Rough figures, taken from calculations and perturbed at random

{"formula": "monoclinic hafnium(IV) oxide", "case": "tin–titanium defect pair (Sn_Hf–Ti_Hf)", "xc": "approximate HSE06", "(3−/−) level relative to the valence band maximum [eV]": 4.58}
{"formula": "4H-carborundum", "case": "nitrogen–vacancy defect pair (N_C–V_Si)", "xc": "approximate HSE06", "remark": "N_C–v_Si can rearrange into a lower defect", "(−/0) level relative to the valence band maximum [eV]": 1.2}